Estimated by a model fitted to DFT

I41/amd YSi2(001) on I4/mmm K2HgO2(001) by estimated r2SCAN+rVV10 (remark: this method failed a lab check: work of separation) → W_sep 1.43 J/m²
cubic Cs2SnCl6(100) covered by cubic C(100) by estimated r2SCAN+rVV10 → W_sep 0.19 J/m²
hexagonal Hf(0001) covered by tetragonal TaTe4(100) by estimated r2SCAN+rVV10 → W_sep 2.02 J/m²
tetragonal CdSnP2(110) covered by cubic Mo3Si(110) by estimated r2SCAN+rVV10 (remark: this method failed a lab check: work of separation) → W_sep 3.27 J/m²
P63/mmc PdTe(10-10) on P63/mmc Hf3Al3C5(0001) by estimated r2SCAN+rVV10 → W_sep 2.14 J/m²
Pm-3m TmIn3(100) on P63/mmc Dy(0001) by estimated r2SCAN+rVV10 → W_sep 2.31 J/m²
I4/mmm SrO2(001) on Fm-3m CaS(100) by estimated r2SCAN+rVV10 → W_sep 0.45 J/m²
hexagonal Pd2Ge(10-10) covered by L21 Co2FeAl(110) by estimated r2SCAN+rVV10 → W_sep 3.41 J/m²
P63/mmc Hf3Al3C5(0001) on C2/m TiO(20-1) by estimated r2SCAN+rVV10 → W_sep 2.29 J/m²
orthorhombic TlF(100) covered by orthorhombic Co2Si(001) by estimated r2SCAN+rVV10 (remark: this method failed a lab check: work of separation) → W_sep 0.75 J/m²
cubic NaF(100) covered by monoclinic TaTe2(20-1) by estimated r2SCAN+rVV10 (remark: this method failed a lab check: work of separation) → W_sep 0.25 J/m²
orthorhombic BaSiN2(010) covered by cubic TiRu(100) by estimated r2SCAN+rVV10 (remark: this method failed a lab check: work of separation) → W_sep 1.18 J/m²